ML-r2SCAN+rVV10 predicts that the (01$\bar{1}$4) surface of trigonal AgRa$_{6}$O$_{5}$ [P$\bar{3}$m1, #164] has a WF of 2.20 eV.